None of the values below was calculated or measured; each is a machine-learned estimate of what the named method would yield. Some random noise has been added.

In the ML-predicted HSE06 description of C at a site normally held by Te with the As_Te substitutional defect as its nearest neighbour in ZnTe (F-43m), the binding energy (separated minus paired, all defects neutral) is 0.33 eV.
In the case of the Na interstitial placed at the VCoSi (relaxed from COD 8102916)-on-Si(111) interface (remark: an idealized interface), the segregation energy from ML-predicted r2SCAN is about -1.5 eV.
Estimated solute segregation energy (energy with the dopant at its preferred interface site less that with it in the semiconductor) for a single Te atom replacing Ge sitting between the YCu2 (relaxed from COD 2310298) film and the Ge(001) surface (remark: an idealized interface) (ML-predicted r2SCAN): -3.1 eV.
Density functional theory with ML-predicted HSE06 puts the binding energy (energy released when two neutral defects form a neutral pair) for the first-neighbour pair formed by Ni at a site normally held by In and the Fe_i defect in InGaAs2 at about 1.3 eV.
In the ML-predicted HSE06 description of the nearest-neighbour configuration of one Ta atom in an interstitial position and Ag substituting for Ge in SiGe, the neutral-state binding energy is 1.64 eV.
The ML-predicted r2SCAN dopant segregation energy (best interface site relative to the semiconductor interior, negative if the interface is preferred) for TiC on Si(111) with substitutional P at the interface (remark: an idealized interface) is -1.2 eV.
Property: neutral complex binding energy; system: Y on the La sublattice adjacent to one B atom in place of a host La atom in La2O3; ML-predicted HSE06 value: 0.55 eV.
Applied to Si2N2O (Cmc21) with Al at an interstitial site sitting right next to a single Mo interstitial, ML-predicted HSE06 gives the pair binding energy (energy of the isolated neutral defects minus that of the neutral pair) as 2.1 eV.
According to ML-predicted HSE06, the interstitial binding energy (relative to the existing neutral cluster and a distant neutral interstitial, positive if bound) for the C interstitial held at a single B4V defect in Si equals 2.76 eV.
Note that the ML-predicted r2SCAN+rVV10 relaxed adhesion energy (work per area to split the interface, minimized over which surface keeps the impurity) for Co(0001) in contact with Sn-ended orthorhombic perovskite-type SrSnO3(010) across an interface containing 4.1 atoms of N per square nanometre (remark: this method failed a lab check: a work of adhesion's change between two substrates) is about 1.1 J/m².
ML-predicted r2SCAN puts the segregation energy (dopant energy at the best interface site minus that inside the semiconductor) for the TiSi/SiGe(110) interface with an extra Mo atom between lattice sites (remark: an idealized interface) at -2.4 eV.
According to ML-predicted HSE06, the binding energy (neutral pair relative to its separate neutral parts, positive if bound) for cuprite Cu2O containing the Re_Cu substitutional defect and the Au_i defect as nearest neighbours equals 2.53 eV.
The ML-predicted r2SCAN number for the work of separation of the interface between RuAl(110) and ζ-Fe2N-type Mo2C(111) containing Mg at a coverage of 2/3 ML (remark: not checked against measurements) is 2.5 J/m2.
System: a film of CuAu(101) on Ti-ended TiB2(0001) (aluminium diboride structure) with 1.2e15 O atoms per square centimetre at the interface (remark: not checked against measurements); functional: ML-predicted r2SCAN; relaxed film-substrate work of separation: 0.05 J/m².
Next is an interstitial Hf atom next to interstitial Ru in hafnon, HfSiO4, where ML-predicted HSE06 puts the neutral binding energy (referenced to the two isolated neutral defects, positive if pairing is favoured) at 1.56 eV.
The ML-predicted r2SCAN result for the relaxed work of adhesion of the CuAu(101)/TaB(111) (CrB structure) interface after the addition of an amount of B equivalent to 0.38 ML (remark: not checked against measurements) is about 2.6 J/m2.
With ML-predicted HSE06, the complex binding energy (sum of the two neutral formation energies minus that of the neutral pair) for a single Sc interstitial adjacent to interstitial Nb in hexagonal La2O3 is -0.2 eV.
